AuGa deposited on 4H-SiC (000-1) | ML-r2SCAN with HSE06 band edges (remark: this method failed a lab check) | electron injection barrier 2.3 eV